Surrogate-model predictions

crystal  symmetry  case  functional  remark  result
monoclinic hafnium dioxide  P2₁/c, no. 14  pair made of sodium incorporated on the hafnium sublattice and sulfur incorporated on the oxygen sublattice  ML-DFT-HSE06  shallow levels aren't counted  (+5/+3) thermodynamic transition level above the valence band edge 1.15 eV
cubic yttrium(III) oxide  Ia-3, no. 206  pair made of germanium incorporated on the yttrium sublattice and the carbon interstitial  ML-DFT-HSE06  shallow levels aren't counted  (0/-1) thermodynamic transition level above the valence band edge 3.49 eV
low quartz (silicon(IV) oxide)  -  pair made of beryllium incorporated on the silicon sublattice and the sodium interstitial  ML-predicted DFT-HSE06  shallow levels aren't counted  (0/-1) thermodynamic transition level above the valence band edge 1.95 eV
α-beryllium monoxide  -  pair made of phosphorus incorporated on the oxygen sublattice and the copper interstitial  ML-estimated DFT-HSE06  shallow levels aren't counted  (+1/0) thermodynamic transition level above the valence band edge 3.81 eV
zinc-blende gallium monoarsenide  -  pair made of silicon incorporated on the gallium sublattice and titanium incorporated on the gallium sublattice  estimated DFT-HSE06  shallow levels aren't counted  (+2/+1) thermodynamic transition level above the valence band edge 0.39 eV
monoclinic zirconium oxide  P2₁/c, no. 14  pair made of cadmium incorporated on the zirconium sublattice and chlorine incorporated on the oxygen sublattice  estimated DFT-HSE06  shallow levels aren't counted  (+1/-1) thermodynamic transition level above the valence band edge 1.12 eV
beta-trisilicon tetranitride  -  pair made of tin incorporated on the silicon sublattice and tellurium incorporated on the nitrogen sublattice  estimated DFT-HSE06  shallow levels aren't counted  (-1/-2) thermodynamic transition level above the valence band edge 5.65 eV
anatase titanium(IV) oxide  -  pair made of copper incorporated on the titanium sublattice and the chlorine interstitial  ML-DFT-HSE06  shallow levels aren't counted  (+1/0) thermodynamic transition level above the valence band edge 0.9 eV
4H-carborundum  -  pair made of the iron interstitial and the nitrogen interstitial  surrogate DFT-HSE06  shallow levels aren't counted  (0/-1) thermodynamic transition level above the valence band edge 2.89 eV
corundum (aluminium oxide)  -  pair made of chlorine incorporated on the oxygen sublattice and lithium incorporated on the aluminum sublattice  ML-estimated DFT-HSE06  shallow levels aren't counted  (0/-1) thermodynamic transition level above the valence band edge 1.36 eV
disilicon dinitride oxide (Si₂N₂O)  Cmc2₁, no. 36  pair made of carbon incorporated on the nitrogen sublattice and iodine incorporated on the nitrogen sublattice  ML-predicted DFT-HSE06  shallow levels aren't counted  (+2/+1) thermodynamic transition level above the valence band edge 1.19 eV
bixbyite indium sesquioxide  Ia-3, no. 206  pair made of barium incorporated on the indium sublattice and sulfur incorporated on the oxygen sublattice  ML-predicted DFT-HSE06  shallow levels aren't counted  (+3/+1) thermodynamic transition level above the valence band edge 1.4 eV
carbon (C)  Fd-3m, no. 227  pair made of bismuth at a substitutional site and the nickel interstitial  surrogate DFT-HSE06  shallow levels aren't counted  (0/-1) thermodynamic transition level above the valence band edge 3.97 eV
tetragonal SrTiO3  I4/mcm  C on O's site next to Nb on Ti's site  ML-estimated DFT-HSE06  shallow levels aren't counted  (+7/+5) thermodynamic transition level above the valence band edge 1.86 eV
monoclinic gallia  -  pair made of nitrogen incorporated on the oxygen sublattice and the vanadium interstitial  surrogate DFT-HSE06  shallow levels aren't counted  (+2/+1) thermodynamic transition level above the valence band edge 2.61 eV
elemental silicon-I  -  pair made of phosphorus at a substitutional site and the copper interstitial  surrogate DFT-HSE06  shallow levels aren't counted  (+2/+1) thermodynamic transition level above the valence band edge 0.53 eV